Machine-learning estimates, not calculations

Calculations on Cd on Zn's site next to N on O's site in wurtzite ZnO [P63mc] with ML-predicted HSE06 yield a binding energy (positive if they attract) (Cd_Zn(0) + N_O(+3) → Cd_Zn–N_O(+3)) of 0.36 eV.
Calculations on Re on Zr's site next to Y on Zr's site in HfZrO4 [Pc] (an ordered alloy) with surrogate HSE06 yield a binding energy (positive if they attract) (between neutral defects) of 3.26 eV.
Calculations on a defect pair of an interstitial nitrogen atom and an interstitial oxygen atom in zinc-blende CSi with estimated HSE06 yield a binding energy (positive if they attract) (Fermi level at mid-gap) of 1.69 eV.
Calculations on diffusion of the Co_{C}-Vac_{C} complex in diamond-cubic C (2- charge state) with ML-r2SCAN yield a migration barrier of 6.15 eV.
Calculations on a defect pair of an interstitial carbon atom and an interstitial sodium atom in zinc-blende AsGa with ML-estimated HSE06 yield a binding energy (positive if they attract) (C_i(-1) + Na_i(+1) + e⁻ → C_i–Na_i(-1)) of 0.75 eV.
With surrogate HSE06, we obtain for a defect pair of a calcium-on-gallium substitution and a tungsten-on-gallium substitution in α-GaN a binding energy (positive if they attract) (Ca_Ga(-1) + W_Ga(+3) → Ca_Ga–W_Ga(+2)) of 1.59 eV.
With ML-HSE06, we obtain for a defect pair of a beryllium-on-hafnium substitution and a sodium-on-hafnium substitution in monoclinic HfO2 a binding energy (positive if they attract) (Be_Hf(0) + Na_Hf(0) → Be_Hf–Na_Hf(0)) of 1.81 eV.
With ML-HSE06, we obtain for a defect pair of an interstitial oxygen atom and an interstitial oxygen atom in diamond-cubic Ge a binding energy (positive if they attract) (between neutral defects) of 0.6 eV.
With ML-predicted HSE06, we obtain for Mg on Al's site next to Sn on Al's site in alpha-Al2O3 [R-3c] a binding energy (positive if they attract) (Mg_Al(-1) + Sn_Al(-1) → Mg_Al–Sn_Al(-2)) of -0.31 eV.
Calculations on migration of the platinum interstitial in zinc-blende AsB (neutral charge state) with estimated HSE06 yield a migration barrier of 1.18 eV.
Calculations on a defect pair of an antimony-on-indium substitution and the oxygen self-interstitial in bixbyite In2O3 [Ia-3, No. 206] with ML-predicted HSE06 yield a binding energy (positive if they attract) (Sb_In(+2) + O_i(-2) → Sb_In–O_i(0)) of 1.92 eV.
Calculations on a defect pair of a sulfur-on-oxygen substitution and an interstitial nickel atom in m-O2Zr with ML-HSE06 yield a binding energy (positive if they attract) (S_O(0) + Ni_i(+1) → S_O–Ni_i(+1)) of 0.45 eV.